InAs/Si₀.₉₃₇₅Ge₀.₀₆₂₅ interface on Si₀.₀₆₂₅Ge₀.₉₃₇₅(001); ML-HSE06 + SOC (remark: this method failed a lab check); barrier height for holes going from the first layer to the second layer: 0.40 eV
Nb₃W in contact with a-HfSiO₄; ML-r2SCAN (remark: a learned potential made the glass; this method failed a lab check); effective work function of the metal on the dielectric: 4.09 eV
Cr3In4Br4F6 [I41/amd], at 300 K; ML-r2SCAN+U; lattice thermal conductivity κ_pure of isotopically pure material: 0.63 W/(m K)
La₂CrPd [P2₁/m]; ML-r2SCAN; ħω_p: 2.33 eV